Na3BP2 [P2_1/c, no. 14] was studied in ML-r²SCAN, where its m_h equals 1.5 m_0. Within ML-HSE06+SOC, the Hg0.3125Zn0.6875S/GaAs0.875P0.125 interface on AlAs0.1875P0.8125(110) (remark: this method failed a lab check) is found to have a CBO (GaAs0.875P0.125 relative to Hg0.3125Zn0.6875S) of 0.6 eV. the NaSbO3/PbSnO3 interface on SrTiO3(001) was studied in an ML model of a dielectric-dependent hybrid+SOC (remark: this method failed a lab check), where its CBO (PbSnO3 relative to NaSbO3) equals 1.3 eV. Within ML-r²SCAN, Ag3NSe4 [I-42m] is found to have a bulk modulus of 47 GPa. Within ML-r2SCAN with HSE06 band edges, the AuPb2/AlSb(110) interface (remark: this method failed a lab check) is found to have a φ_Bn of 1.1 eV. Within ML-r²SCAN, a solid solution of strontium in palladium at a temperature of 650 K is found to have an intergranular segregation free energy of -1.0 eV. the Sc(0001)/MoSi2N4 monolayer junction was studied in ML-r2SCAN+rVV10, where its unrelaxed work of adhesion equals 0.8 J/m2. The (100) surface of MgTe [Pm-3n] was studied in ML-r2SCAN+rVV10, where its IP equals 6.2 eV. The H interstitial in SnMg2GeP4 [I-4, no. 82] (in the growth that favours it most) was studied in ML-r2SCAN with HSE06 band edges (remark: further charges may be stable), where its formation energy ΔE_f with the Fermi level at the center of the bandgap equals 1.5 eV. Within ML-r²SCAN, the interchange of one Al atom and one Ag atom in AlAgTa [P6_3/mmc, no. 194] (charge: 0) is found to have an energy cost of swapping two nearby atoms of 0.4 eV. Within ML-r2SCAN+rVV10 with HSE06 band edges, BaF2(111) deposited on ZnO(0001)A is found to have a VBO (BaF2 relative to ZnO) of -3.1 eV. La2HgTe4 [I-42d] was studied in ML-r2SCAN+rVV10, where its estimated E_g equals 0.9 eV. Within ML-DD-RSH-CAM, Se on As's site in PtSi3As2 [P1] (remark: further charges may be stable) is found to have a (+/0) CTL above the VBM of 0.7 eV. Within ML-r2SCAN+rVV10, Rh(111) on Al2O3(100) (β-gallia structure) (remark: this method failed a lab check) is found to have a work of separation (WoS) of 0.8 J/m2. Within an ML model of the study of a defect (r2SCAN, against HSE06's band edges, with one trapped carrier's self-interaction removed), N on S's site in Ca3PbS4 [P21/m] (remark: further charges may be stable) is found to have a defect formation energy (DFE) with E_F at the center of the band gap, under defect-favoring growth conditions of 2.3 eV. the NiSi2/6H-SiC(000-1) interface was studied in ML-r²SCAN, where its specific interface energy γ_i equals 1.5 J/m2. Sr3As4(010)/CaTiO3(001) was studied in ML-r2SCAN+rVV10 (remark: this method failed a lab check), where its work of interfacial separation equals 0.9 J/m2. Within ML-r²SCAN, MgGe3 [I4/mmm, no. 139] is found to have an estimated E_g of 0.0 eV. Within ML-r2SCAN+rVV10 with HSE06 band edges, Ba-site K in Ba2SiSe4 [P2_1/m, no. 11] (remark: further charges may be stable) is found to have a (0/−) CTL above the VBM of 0.6 eV. Zn2Ta3 [P4/mbm, no. 127] was studied in ML-r²SCAN, where its electrical resistivity at 300 K equals 36 μΩ cm. Within ML-r²SCAN, the (10-14) surface of LaZnSb [P63/mmc] is found to have a surface energy of 0.8 J/m2. Mg migration by the interstitial mechanism in MgSiO3 [R-3] (charge: 2, path: the easiest) was studied in ML-HSE06 on a learned potential's paths, where its activation energy for migration equals 2.1 eV. Within ML-r2SCAN+rVV10, Ca4SrBa7S12 [Ima2, no. 46] is found to have a formation energy of -2.4 eV per atom. Within ML-r2SCAN+rVV10, Lu2Cl3 [C2/m, no. 12] (at 300 K) is found to have a lattice contribution to thermal conductivity in the isotopically pure limit of 3 W m⁻¹ K⁻¹. Within ML-HSE06, Li5Cd3ReCl15 [P63] is found to have an estimated E_g of 3.0 eV. a-SiO2–HfO2 (78 mol% SiO2, 22 mol% HfO2) was studied in ML-r²SCAN (remark: a learned potential made the glass), where its static relative permittivity equals 5.5. Interstitial Be (Be_i) diffusion in Fe2AlBeO5 [R-3, no. 148] (ion charge: 1, path: the easiest) was studied in ML-HSE06 on a learned potential's paths, where its activation energy for migration equals 0.8 eV. Within ML-r²SCAN, the (001) surface of SrCdSb2 [P4/nmm] is found to have a surface energy of 0.6 J/m2. Within ML-r²SCAN, Bi6Ni3Zr12HfP2 [I4/mcm, no. 140] is found to have an intraband plasma frequency of 1.9 eV. Within ML-PBEsol+SOC, Ir12Ni5Zn18 [I-4m2, no. 119] is found to have an electrical resistivity at 300 K of 41 μΩ cm. Na3Au5S4 [R-3m] was studied in ML-r2SCAN+rVV10, where its shear modulus equals 9 GPa. the PdBi2/α-In2Se3 monolayer (tetrahedral In down) junction was studied in ML-r2SCAN+rVV10 with HSE06 band edges (remark: this method failed a lab check), where its φ_Bn equals 0.1 eV.